Properties predicted by machine learning for real and hypothetical materials.

With ML-r2SCAN+rVV10, we obtain for monoclinic ScBiSe3 (P21/m, #11) a mean electron mass of 0.75 m_e.
Calculations on monoclinic MnAlF5 (C2/c, #15) with ML-r2SCAN+U yield a mean electron mass of 0.58 m_e.
Calculations on monoclinic CsReOF6 (P21/c, #14) with ML-r²SCAN yield a mean electron mass of 41 m_e.
Calculations on monoclinic Na2CoCl4F2 (C2/m, #12) with ML-r2SCAN+U yield a mean electron mass of 4.8 m_e.
With ML-r2SCAN+U, we obtain for orthorhombic RbNiPO4 (Pnma, #62) a mean electron mass of 17.3 m_e.
With ML-r2SCAN+rVV10, we obtain for triclinic C16H13BrSe2Te2 (P-1, #2) a mean electron mass of 2.61 m_e.
With ML-r2SCAN+U, we obtain for orthorhombic InGeAlO5 (Pbam, #55) a mean electron mass of 0.30 m_e.
With ML-r2SCAN+rVV10, we obtain for Cs5Np3U2Se18 (P213) a mean electron mass of 12.0 m_e.
With ML-r2SCAN+rVV10, we obtain for C3H7CdCl2NO2 (Pna21) a mean electron mass of 1.16 m_e.
Calculations on monoclinic Rb12Cu4Ag3Ge2P9 (P21/c, #14) with ML-r2SCAN+rVV10 yield a mean electron mass of 0.79 m_e.
With ML-r2SCAN+rVV10, we obtain for monoclinic BiSb3Te6 (Cm, #8) a mean electron mass of 0.172 m_e.
With ML-r2SCAN+rVV10, we obtain for triclinic C26H34Ag2N10O6 (P-1, #2) a mean electron mass of 6.7 m_e.
With ML-r2SCAN+rVV10, we obtain for orthorhombic SrGe5Br12 (P212121, #19) a mean electron mass of 0.87 m_e.
Calculations on Nb3Al3Mo3S2O23 (P1) with ML-r2SCAN+rVV10 yield a mean electron mass of 6.5 m_e.
With ML-r2SCAN+rVV10, we obtain for orthorhombic BaSrMnSe3 (Cmcm, #63) a mean electron mass of 0.62 m_e.
With ML-r2SCAN+rVV10, we obtain for tetragonal Ba2GdMg3GeAs2P (I4, #79) a mean electron mass of 0.35 m_e.